Estimates for ideal, clean interfaces

compound	method	remark	work of interfacial separation [J m-2]
Pm-3m HfIr3(110) on R-3c AlF3(10-14)	ML-estimated r²SCAN+rVV10	this method failed a lab check: work of separation	1.1